Estimates from a network trained on simulations for known or invented materials (not calculations).

Q: What does ML-HSE06 give for Cs3Se2S (P-62m, No. 189)?
A: The estimated band gap is 2.1 eV.

Task: estimate the ML-HSE06 result for RhS2IO8 (C2/m, No. 12).
Answer: estimated band gap 2.6 eV

Q: What does ML-HSE06 give for S3P4 (Fdd2, No. 43)?
A: The estimated band gap is 3.0 eV.

Task: estimate the ML-GW (G₀W₀@r2SCAN) result for Al2Pd2O7 (Fd-3m).
Answer: estimated band gap 3.0 eV

Q: What does ML-HSE06 give for NbH6N5NaO3 (C2/c, No. 15)?
A: The estimated band gap is 2.6 eV.

Task: estimate the ML-HSE06 result for Y7LiI12 (R-3).
Answer: estimated band gap 0.4 eV

Task: estimate the ML-HSE06 result for Ni7Sn11C4Ir14 (Pmc2_1, No. 26).
Answer: estimated band gap 0.0 eV

Task: estimate the ML-HSE06 result for ScSn3Bi5 (P4/nmm).
Answer: estimated band gap 0.0 eV

Task: estimate the ML-HSE06 result for TlBaHgHfO4 (P2/m, No. 10).
Answer: estimated band gap 1.0 eV

Q: What does ML-HSE06 give for Si6O11(W4H10Cl2)(OH)2 (C2/c)?
A: The estimated band gap is 3.4 eV.

Q: What does ML-GW (G₀W₀@r2SCAN) give for Ca4SnAs4 (P212121)?
A: The estimated band gap is 1.5 eV.

Task: estimate the ML-GW (G₀W₀@r2SCAN) result for Si3Sn5Ge18 (Ccce, No. 68).
Answer: estimated band gap 0.7 eV

Task: estimate the ML-DD-RSH-CAM with spin-orbit coupling result for Ba3Ge2Te3Se2S6 (P1).
Answer: estimated band gap 1.5 eV

Task: estimate the ML-HSE06 result for La2KPu2O7 (I4/mmm, No. 139).
Answer: estimated band gap 0.2 eV

Q: What does ML-DD-r2SCANH with spin-orbit coupling give for GeBrF (Pna2_1, No. 33)?
A: The estimated band gap is 5.3 eV.

Task: estimate the ML-HSE06 result for La2YAsO7 (P1).
Answer: estimated band gap 5.1 eV

Q: What does ML-HSE06 give for VRuRh6Ir (Fmm2, No. 42)?
A: The estimated band gap is 0.0 eV.

Q: What does ML-HSE06 give for CuGaS2 (I4/mcm, No. 140)?
A: The estimated band gap is 1.6 eV.

Task: estimate the ML-HSE06 result for Li2ZnCl4 (C2, No. 5).
Answer: estimated band gap 6.2 eV

Q: What does ML-HSE06 give for SrGaSiH (P3m1)?
A: The estimated band gap is 1.1 eV.

Q: What does ML-HSE06 give for Na3SbTeS3 (Pm, No. 6)?
A: The estimated band gap is 2.2 eV.

Task: estimate the ML-HSE06 result for CsLu(SO3)I2 (P2_1/m, No. 11).
Answer: estimated band gap 4.6 eV

Q: What does ML-HSE06 give for LuCuBa2W4O16 (P2/c, No. 13)?
A: The estimated band gap is 2.7 eV.

Task: estimate the ML-HSE06 result for SnSiS4 (I-4, No. 82).
Answer: estimated band gap 3.2 eV

Q: What does ML-HSE06 give for AuMoS2 (R-3m, No. 166)?
A: The estimated band gap is 0.2 eV.

Q: What does ML-HSE06 give for NH4TlAsO4·H2O (P2_1/c, No. 14)?
A: The estimated band gap is 5.1 eV.

Task: estimate the ML-HSE06 result for Mg2Ga8Se7S7 (P-1, No. 2).
Answer: estimated band gap 2.4 eV

Q: What does ML-HSE06 give for PbSi35C36 (R3m, No. 160)?
A: The estimated band gap is 2.5 eV.

Task: estimate the ML-DD-r2SCANH with spin-orbit coupling result for Ca7Zn10As2Te14 (Fmm2, No. 42).
Answer: estimated band gap 1.9 eV

Task: estimate the ML-HSE06 result for Sr2Mg(BO3)2 (C2/m, No. 12).
Answer: estimated band gap 6.6 eV

Q: What does ML-HSE06 give for Sm2SiO4Te (P2_1/m, No. 11) (remark: 4f levels left out)?
A: The estimated band gap is 2.7 eV.

Q: What does ML-GW (G₀W₀@HSE06) give for NaLaTe2 (P2_1/m, No. 11)?
A: The estimated band gap is 2.6 eV.